Surrogate-model predictions

| formula | functional | remark | work of separation [J/m²] |
|---|---|---|---|
| I-4 Zr3Te(110) on P213 ZrOS(110) | estimated r²SCAN+rVV10 | this method failed a lab check: work of separation | 2.7 |
| tetragonal HfO2(101) on AlGaN2(110) [wurtzite (10-10)] | estimated r²SCAN+rVV10 | - | 2 |